Estimates, from a fitted model

Each compound, then its ML-estimated bandgap [eV]
RbCd3Sb3O11 = 3.14
NaYS3 = 2.56
Cs2Ce4Ag4Se9 = 1.75
N0.999Ge0.001 = 8.41
CdSe0.9O0.1 (F-43m) = 1.59
TlCo2F5 = 4.25
AgGaSnS4 = 2.35
orthorhombic Rb4Zn7Sb7 (#63) = 0.45
LaTi0.9V0.1O3 = 0.40
Na3GeTe3 = 1.90
Sn0.9504Ti0.0096Co0.01Mo0.03O2 = 3.75
CdGaSbSe = 0.99
Ag3Te2Au0.9Zn0.1 (I4132) = 0.62
ordered CsSn0.5Ge0.5Cl3 = 2.77
tetragonal CdBi2Se4 (#82) = 0.62
CeMg3P3 = 0.89
Na2Tl2Cd3Se4S = 1.74
Na2Al2SnS6 = 2.87
MgZn3Ga6Se13 = 2.54
K23Si1.35Ge7.65Au12 = 0.94
Cs6Al0.6In0.4Sb3 = 0.95
Cs2CdSi2MoSe8 = 1.74
GaAs0.99N0.01 = 1.31
Ge0.23TePb0.77 = 0.31